Rough figures, taken from calculations and perturbed at random

approximate HSE06 gives La replacing a Hf atom paired with a Si atom occupying a Hf site in polar orthorhombic HfO2 (remark: the host may rearrange around La_Hf–Si_Hf(+1); the host may rearrange around La_Hf–Si_Hf(+2)) a ε(+2/+1) above the valence band maximum of 0.39 eV.